Machine-learning estimates, not calculations

At the surrogate HSE06 level, In on Hf's site next to interstitial K in monoclinic HfO2 in P21/c (remark: shallow levels aren't counted) shows a transition level above valence band (0/-2) of 5.55 eV.

According to ML-predicted HSE06, the titanium-vacancy pair (Ti(Si)–V(Si)) in diamond cubic Si in Fd-3m, No. 227 (remark: shallow levels aren't counted) has a transition level above valence band (0/-1) of 0.52 eV.

According to ML-estimated HSE06, the sodium-tantalum pair (Na(Hf)–Ta(Hf)) in monoclinic ordered Hf0.5Zr0.5O2 in Pc, No. 7 (ordered alloy structure) (remark: shallow levels aren't counted) has a transition level above valence band (-4/-6) of 5.51 eV.

At the estimated HSE06 level, the tin-sodium pair (Sn(C)–Na(i)) in cubic C in Fd-3m, No. 227 (remark: shallow levels aren't counted) shows a transition level above valence band (+1/-1) of 5.09 eV.

At the ML-HSE06 level, the scandium-titanium pair (Sc(Si)–Ti(C)) in 4H-SiC (remark: shallow levels aren't counted) shows a transition level above valence band (0/-1) of 1.81 eV.